Estimates, from a fitted model

# ML-estimated refraction index; ML-estimated band-gap energy [electron volts]; ML-estimated static relative permittivity; ML-estimated volume per atom [Å³/atom]
BaSi(BO3)2 (R-3): 1.70 7.29 8 11.21
Sr2HgCl2F4: 1.66 4.70 10 17.92
Cs2Zn2(SO4)3: 1.57 6.37 6.3 16.10
NaP7: 3.02 1.64 11 21.7
Te0.9S0.1: 4.76 0.54 37 32.4
ClAg(CTe)2: 2.73 1.81 10 24.0
RbPb0.44Sn0.56I3: 2.57 1.38 23 44.5
FeSi2PdO6: 1.92 2.26 7.7 11.31
Li3CO3F: 1.46 7.69 6.1 9.79
KCa0.99Tm0.01Br3: 1.66 6.30 7.3 33.3
Zn0.91Mg0.028Sr0.012Mn0.03Fe0.04Al1.99O4: 1.77 5.07 9 9.60
Mg3PO4F2: 1.54 8.42 6.4 10.83
Na2CaSnO4: 1.80 4.48 10 12.58
K3SiF6: 1.35 8.71 6.1 15.94
Mg0.9367Be0.0493Te0.755Sb0.259: 2.48 2.43 9 31.8
Zn3SrGe2S6: 2.58 2.44 14 21.9